Machine-learning estimates, not calculations

orthorhombic Hf3AlN(001) on hexagonal YCu5(0001) was studied in ML-estimated r2SCAN+rVV10, where its W_sep equals 3.13 J/m2.
I4/mcm Mo5Si3(100) on P42/mcm AgTaF6(001) was studied in ML-estimated r2SCAN+rVV10 (remark: this method failed a lab check: work of separation), where its W_sep equals 1.63 J/m2.
tetragonal TiGa3(101) on cubic SrMg(110) was studied in ML-estimated r2SCAN+rVV10, where its W_sep equals 1.92 J/m2.
Within ML-estimated r2SCAN+rVV10, orthorhombic Bi2SiO5(100) on tetragonal SnO(001) is found to have a W_sep of 0.51 J/m2.
Within ML-estimated r2SCAN+rVV10, orthorhombic NiSi(111) on cubic LuPd(100) is found to have a W_sep of 3.61 J/m2.
Within ML-estimated r2SCAN+rVV10, orthorhombic Cr3C2(001) on orthorhombic Ag2O3(110) (remark: this method failed a lab check: work of separation) is found to have a W_sep of 6.33 J/m2.
Within ML-estimated r2SCAN+rVV10, hexagonal Pt2Si3(0001) on tetragonal MoSi2(110) is found to have a W_sep of 3.16 J/m2.
Fm-3m Ni(111) on P63/mmc C(0001) was studied in ML-estimated r2SCAN+rVV10, where its W_sep equals 0.63 J/m2.
Within ML-estimated r2SCAN+rVV10, Pnma ZrGe(001) on Fm-3m VN(100) is found to have a W_sep of 1.69 J/m2.
orthorhombic FeP2(001) on monoclinic Nb2O5(100) was studied in ML-estimated r2SCAN+rVV10, where its W_sep equals 1.74 J/m2.
cubic PbS(111) on cubic C(111) was studied in ML-estimated r2SCAN+rVV10, where its W_sep equals 1.14 J/m2.
Within ML-estimated r2SCAN+rVV10, cubic CoSi2(110) on TaN(10-10) (P-6m2) is found to have a W_sep of 2.27 J/m2.
CsCl-type SmRh(111) on hexagonal Ti2InN(0001) was studied in ML-estimated r2SCAN+rVV10, where its W_sep equals 3.87 J/m2.
Within ML-estimated r2SCAN+rVV10, hexagonal C(0001) on SiO2(110) (I-42d) (remark: this method failed a lab check: work of separation) is found to have a W_sep of 0.25 J/m2.
cubic NiMnSb(100) on rhombohedral KDyS2(10-14) was studied in ML-estimated r2SCAN+rVV10 (remark: this method failed a lab check: work of separation), where its W_sep equals 1.66 J/m2.
Within ML-estimated r2SCAN+rVV10, P4/nmm TaMoN(001) on P6/mmm LaGa2(0001) is found to have a W_sep of 1.84 J/m2.
hexagonal BaAg5(10-10) on hexagonal V2AlC(10-10) was studied in ML-estimated r2SCAN+rVV10, where its W_sep equals 1.64 J/m2.
cubic KCl(110) on olivine-type BeAl2O4(010) was studied in ML-estimated r2SCAN+rVV10, where its W_sep equals 0.48 J/m2.
hexagonal Tc(0001) on WC-type MoP(10-11) was studied in ML-estimated r2SCAN+rVV10, where its W_sep equals 4.45 J/m2.
Within ML-estimated r2SCAN+rVV10, hexagonal NbB2(0001) on orthorhombic Fe3C(010) is found to have a W_sep of 5.27 J/m2.
tetragonal FePt(100) on tetragonal Y2BiO2(101) was studied in ML-estimated r2SCAN+rVV10, where its W_sep equals 2.2 J/m2.
R3m ZrCl2(0001) on Fddd Ag2SO4(001) was studied in ML-estimated r2SCAN+rVV10, where its W_sep equals 0.42 J/m2.
tetragonal PdSe(001) on cubic PbTiO3(110) was studied in ML-estimated r2SCAN+rVV10, where its W_sep equals 0.72 J/m2.
Within ML-estimated r2SCAN+rVV10, hexagonal Zr5Si3(10-10) on cubic LaS(100) is found to have a W_sep of 2.06 J/m2.
Within ML-estimated r2SCAN+rVV10, tetragonal CuGaS2(110) on trigonal SrMg2As2(0001) is found to have a W_sep of 0.86 J/m2.
L12 VRh3(111) on tetragonal CoSn2(100) was studied in ML-estimated r2SCAN+rVV10, where its W_sep equals 2.76 J/m2.
Within ML-estimated r2SCAN+rVV10, bcc Ra(100) on cubic MgTe2(100) (remark: this method failed a lab check: work of separation) is found to have a W_sep of 2.71 J/m2.
Within ML-estimated r2SCAN+rVV10, hexagonal Ti(10-10) on δ-NbN(100) is found to have a W_sep of 3.75 J/m2.
Pm-3m NbIr3(100) on Cmcm LaRh(111) was studied in ML-estimated r2SCAN+rVV10, where its W_sep equals 3.81 J/m2.
Within ML-estimated r2SCAN+rVV10, rhombohedral ZnTiO3(0001) on trigonal SrGeTeO6(0001) is found to have a W_sep of 1.26 J/m2.
hexagonal AlB2(10-11) on orthorhombic BaPd(010) was studied in ML-estimated r2SCAN+rVV10, where its W_sep equals 1.37 J/m2.
Within ML-estimated r2SCAN+rVV10, hexagonal ZrB2(0001) on tetragonal CuGaSe2(101) (remark: this method failed a lab check: work of separation) is found to have a W_sep of 2.86 J/m2.